# Predictions of a model fitted to DFT for possibly hypothetical materials (not calculations)

ML-r²SCAN gives Al2BiSb (I-42d, tetragonal) a high-frequency dielectric constant ε_∞ (r2SCAN) of 12.3.

ML-r²SCAN gives AlGeCN (P3m1, trigonal) an electronic dielectric constant of 5.66.

ML-r²SCAN predicts that BaSrS2 (P3_121, trigonal) has a high-frequency dielectric constant ε_∞ (r2SCAN) of 4.34.

ML-r²SCAN gives Ra14SrY14O36 (Cc) an electronic dielectric constant of 3.97.

ML-r²SCAN predicts that Y3InTe6 (Cmc2_1, orthorhombic) has a high-frequency dielectric constant ε_∞ (r2SCAN) of 9.2.

ML-r2SCAN+U and HSE06 predicts that Fe2SnSb2PbO12 (P-31c, trigonal) has an electronic dielectric constant of 4.73.

ML-HSE gives SrMgB2O5 (Pbca, orthorhombic) an electronic dielectric constant of 2.68.

ML-r²SCAN predicts that CaMgBe6O8 (Pn-3m, cubic) has a high-frequency dielectric constant ε_∞ (r2SCAN) of 3.11.

ML-HSE06, on the structure from r2SCAN+rVV10 gives KAsS2 (C2/c) a high-frequency dielectric constant (HSE06) of 4.28.

ML-r²SCAN gives Ti3GeO8 (Cmmm, orthorhombic) a high-frequency dielectric constant ε_∞ (r2SCAN) of 6.15.

ML-r2SCAN+U and HSE06 predicts that ZnNi2TeO6 (Pnnm, orthorhombic) has an electronic dielectric constant of 4.06.

ML-r²SCAN predicts that LaGaWO6 (Pna21) has a high-frequency dielectric constant ε_∞ (r2SCAN) of 4.76.

ML-r²SCAN predicts that Ca5MgO6 (C2/m) has a high-frequency dielectric constant ε_∞ (r2SCAN) of 3.49.

ML-r²SCAN predicts that Nb3Co3CuInSn2 (C2/c, monoclinic) has an electronic dielectric constant of 25.9.

ML-HSE gives NaReSiO6 (R-3) an electronic dielectric constant of 3.45.

ML-r²SCAN predicts that BeZnCdHgO4 (Pmn2_1, orthorhombic) has an electronic dielectric constant of 5.57.